Surrogate-model predictions for real and hypothetical materials:

ML-r²SCAN run on Mg3Sr2S5(110) slab (space group #31) finished: specific surface energy = 0.61 J/m²
an ML model of a learned potential run on amorphous Si71Ti22Al7 oxynitride with 31% N finished: mass density = 2.82 g/cm^3
ML-r2SCAN+rVV10 with HSE06 band edges run on SnS (space group #62), phosphorus substituting for sulfur (remark: further charges may be stable) finished: donor level (+/0) above Ev = 0.01 eV
ML-r²SCAN run on Al2Pt9Y (space group #8) finished: formation energy = -0.80 eV atom⁻¹